Estimates for ideal, clean interfaces

ML-estimated r2SCAN+rVV10 run on Fm3̄m Rh(110) on Fm3̄m PtIn₂(110) finished: ideal work of separation (W_sep) = 3.45 J/m2
ML-estimated r2SCAN+rVV10 run on Fm3̄m Rh(100) on P6₃mc KSnAs(101̄0) (remark: this method failed a lab check: work of separation) finished: ideal work of separation (W_sep) = 2.25 J/m2
ML-estimated r2SCAN+rVV10 run on P6/mmm AlB₂(101̄1) on R3̄m RbLaS₂(0001) (remark: this method failed a lab check: work of separation) finished: ideal work of separation (W_sep) = 0.3 J/m2
ML-estimated r2SCAN+rVV10 run on C2/c Ta₂O₅(100) on P2₁/c Pb₂O₃(102̄) finished: ideal work of separation (W_sep) = 0.85 J/m2
ML-estimated r2SCAN+rVV10 run on P63/mmc WSe2(0001) on I4/mmm Ba2ZrO4(001) finished: ideal work of separation (W_sep) = 0.41 J/m2
ML-estimated r2SCAN+rVV10 run on Pm3̄m NbRh₃(100) on P6/mmm LaZn₅(0001) finished: ideal work of separation (W_sep) = 4.24 J/m2
ML-estimated r2SCAN+rVV10 run on Fm-3m Rh(110) on Pnma Ca2GeO4(010) (remark: this method failed a lab check: work of separation) finished: ideal work of separation (W_sep) = 1.29 J/m2
ML-estimated r2SCAN+rVV10 run on Pnma PdGe(011) on Fm3̄m Al(100) finished: ideal work of separation (W_sep) = 1.88 J/m2
ML-estimated r2SCAN+rVV10 run on Pm3̄m VRh₃(110) on Fm3̄m TaN(100) finished: ideal work of separation (W_sep) = 3.46 J/m2
ML-estimated r2SCAN+rVV10 run on Pnma GeS(100) on Pnma BeAl₂O₄(100) finished: ideal work of separation (W_sep) = 1.17 J/m2
ML-estimated r2SCAN+rVV10 run on I41md TaP(001) on Im-3m Cs(110) finished: ideal work of separation (W_sep) = 0.86 J/m2
ML-estimated r2SCAN+rVV10 run on P6₃mc CdBr₂(0001) on Fd3̄m ZnRh₂O₄(110) finished: ideal work of separation (W_sep) = 0.87 J/m2